Estimates from a network trained on simulations for known or invented materials.

When a-Si–Ba–O–N (28.5 at.% Si, 14.1 at.% Ba, 29.8 at.% O and 27.5 at.% N) is calculated with ML-r2SCAN+rVV10 (remark: a learned potential made the glass), the Young's modulus is 82 GPa.

When a-GeTeS (atomic ratio Ge:Te:S = 7:41:52) is calculated with ML-r2SCAN+rVV10 (remark: a learned potential made the glass), the Young's modulus is 16.2 GPa.

When amorphous Cr69Bi31 oxide is calculated with ML-r2SCAN+rVV10 (remark: a learned potential made the glass), the Young's modulus is 45.1 GPa.

We ran ML-r2SCAN+rVV10 on amorphous P0.81In0.11Sn0.08Ox (remark: a learned potential made the glass) and found that its Young's modulus is 56 GPa.

When a-In16.9Sn13.9Al3.3Hf2.6O63.3 is calculated with ML-r2SCAN+rVV10 (remark: a learned potential made the glass), the Young's modulus is 121 GPa.

When a-SnTaPTe (atomic ratio Sn:Ta:P:Te = 43:14:8:35) is calculated with ML-r2SCAN+rVV10 (remark: a learned potential made the glass), the Young's modulus is 35.5 GPa.

We ran ML-r²SCAN on FeCoB amorphous alloy (atomic ratio Fe:Co:B = 45:30:25) (remark: a learned potential made the glass; the modulus is about 15% above a fully relaxed glass's) and found that its Young's modulus is 191 GPa.

We ran ML-r2SCAN+rVV10 on a-Ta19.1Ga13.3O67.6 (remark: a learned potential made the glass) and found that its Young's modulus is 88 GPa.

When a-Hf28.3Ta2.3Si2.3O67.1 is calculated with ML-r2SCAN+rVV10 (remark: a learned potential made the glass), the Young's modulus is 141 GPa.

We ran ML-r2SCAN+rVV10 on a-SbTeSe (atomic ratio Sb:Te:Se = 35:40:25) (remark: a learned potential made the glass) and found that its Young's modulus is 20.4 GPa.

We ran ML-r2SCAN+rVV10 on a-Zr19.8Ta11.6O68.6 (remark: a learned potential made the glass) and found that its Young's modulus is 122 GPa.

We ran ML-r2SCAN+rVV10 on amorphous Te75Si20Co5 oxide (remark: a learned potential made the glass) and found that its Young's modulus is 48.9 GPa.